Estimated by a model fitted to DFT

With surrogate r2SCAN+rVV10, we obtain for a film of Sr3SiO5(110) [P4/ncc] on YScO3(110) [Pnma] a work of interfacial separation of 1.7 J/m2.

Calculations on a film of MgB2(0001) [P6/mmm] on Mg4Nb2O9(0001) [P-3c1] with surrogate r2SCAN+rVV10 (remark: this method failed a lab check: work of separation) yield a work of interfacial separation of 0.7 J/m2.

Calculations on a film of LaCuO3(01-12) [R-3c] on Si(100) [Fd-3m] with surrogate r2SCAN+rVV10 (remark: this method failed a lab check: work of separation) yield a work of interfacial separation of 5.9 J/m2.

With surrogate r2SCAN+rVV10, we obtain for I4/m Hf5Te4(110) on P63/mmc La(0001) a work of interfacial separation of 1.6 J/m2.

With surrogate r2SCAN+rVV10, we obtain for a film of Re(0001) [P63/mmc] on ZrGeO4(103) [I41/a] (remark: this method failed a lab check: work of separation) a work of interfacial separation of 2.3 J/m2.

With surrogate r2SCAN+rVV10, we obtain for a film of Gd2BiO2(001) [I4/mmm] on W(111) [Im-3m] a work of interfacial separation of 3.3 J/m2.

Calculations on a film of MoSi2(101) [I4/mmm] on MgAl2C2(0001) [P-3m1] with surrogate r2SCAN+rVV10 (remark: this method failed a lab check: work of separation) yield a work of interfacial separation of 2 J/m2.

Calculations on P213 CoSi(111) on P6/mmm TaB2(0001) with surrogate r2SCAN+rVV10 yield a work of interfacial separation of 5.1 J/m2.

With surrogate r2SCAN+rVV10, we obtain for TaSi2(0001) covered by Ca(001) (remark: this method has passed no lab check, and failed one on pairs that react) a work of separation (WoS) of 2 J/m2.

Calculations on a film of Ag2SiS3(001) [P21/c] on CoF2(110) [P42/mnm] with surrogate r2SCAN+rVV10 yield a work of interfacial separation of 0.5 J/m2.

With surrogate r2SCAN+rVV10, we obtain for a film of NbIr(101) [P4/mmm] on Nb2B3(010) [Cmcm] a work of interfacial separation of 4.3 J/m2.

With surrogate r2SCAN+rVV10, we obtain for a film of TaMoN(001) [P4/nmm] on Mg3Nb6O11(01-12) [P-3m1] (remark: this method failed a lab check: work of separation) a work of interfacial separation of 2.1 J/m2.

With surrogate r2SCAN+rVV10, we obtain for a film of Co2MnSi(110) [Fm-3m] on Nb2AlC(10-10) [P63/mmc] a work of interfacial separation of 2.7 J/m2.

Calculations on a film of NbIr3(111) [Pm-3m] on MoO2(010) [P21/c] with surrogate r2SCAN+rVV10 yield a work of interfacial separation of 2.8 J/m2.

With surrogate r2SCAN+rVV10, we obtain for a film of Rb2O(110) [Fm-3m] on CdS(110) [F-43m] a work of interfacial separation of 0.9 J/m2.

Calculations on a film of Zr(0001) [P63/mmc] on InPO4(112) [Cmcm] with surrogate r2SCAN+rVV10 (remark: this method failed a lab check: work of separation) yield a work of interfacial separation of 3.1 J/m2.

With surrogate r2SCAN+rVV10, we obtain for a film of Hf5Si3(10-10) [P63/mcm] on MgAl2O4(110) [Fd-3m] (remark: this method failed a lab check: work of separation) a work of interfacial separation of 2.2 J/m2.

Calculations on a film of Nb3Ge(100) [Pm-3n] on KBr(100) [Fm-3m] with surrogate r2SCAN+rVV10 (remark: this method failed a lab check: work of separation) yield a work of interfacial separation of 0.6 J/m2.

With surrogate r2SCAN+rVV10, we obtain for a film of YZn(100) [Pm-3m] on Sn(110) [I41/amd] a work of interfacial separation of 2.5 J/m2.

With surrogate r2SCAN+rVV10, we obtain for a film of Ni3Ge(100) [Pm-3m] on HfSi(110) [Pnma] a work of interfacial separation of 4.6 J/m2.

Calculations on a film of AgLaOS(001) [P4/nmm] on Bi2OS2(001) [P4/nmm] with surrogate r2SCAN+rVV10 yield a work of interfacial separation of 1.1 J/m2.

Calculations on a film of Pd(110) [Fm-3m] on MoO3(100) [Pnma] with surrogate r2SCAN+rVV10 (remark: this method failed a lab check: work of separation) yield a work of interfacial separation of 1 J/m2.

With surrogate r2SCAN+rVV10, we obtain for a film of IrP3(100) [Im-3] on AlAs(100) [F-43m] a work of interfacial separation of 1.8 J/m2.

With surrogate r2SCAN+rVV10, we obtain for a film of VRh3(100) [Pm-3m] on SrH2(100) [Pnma] (remark: this method failed a lab check: work of separation) a work of interfacial separation of 2.2 J/m2.